Estimated by a model fitted to DFT

Compound	Functional	Remark	W_sep [J m⁻²]
tetragonal TiSb2(112) grown on rhombohedral GaF3(01-12)	surrogate r²SCAN+rVV10	this method failed a lab check: work of separation	0.85
tetragonal Co2B(211) grown on L10 NbIr(100)	surrogate r²SCAN+rVV10	-	4.55
bcc V(110) grown on monoclinic HgCdO2(11-1)	surrogate r²SCAN+rVV10	this method failed a lab check: work of separation	4.06
P2/c ScTaO4(010) on I-42d SiO2(001)	surrogate r²SCAN+rVV10	-	2.6
Cmcm BaZnOS(110) on P42/mnm NiF2(100)	surrogate r²SCAN+rVV10	-	1.05
TiSi(001)/Cu3Au(111) interface	surrogate r²SCAN+rVV10	this method has passed no lab check, and failed one on pairs that react	2.83
Fm-3m ThSe(100) on P-3m1 MgAl2C2(0001)	surrogate r²SCAN+rVV10	this method failed a lab check: work of separation	0.9
bcc K(111) grown on cubic Nb3Pt(111)	surrogate r²SCAN+rVV10	-	1.21
trigonal HfTe2(0001) grown on cubic LaSb(100)	surrogate r²SCAN+rVV10	-	0.5
tetragonal FePd(101) grown on tetragonal Rb2HgO2(001)	surrogate r²SCAN+rVV10	this method failed a lab check: work of separation	0.46
rhombohedral MoB2(10-14) grown on rhombohedral Ca2AsI(0001)	surrogate r²SCAN+rVV10	this method failed a lab check: work of separation	0.46
orthorhombic Ni2Ge(100) grown on monoclinic NbTe2(10-1)	surrogate r²SCAN+rVV10	-	1.14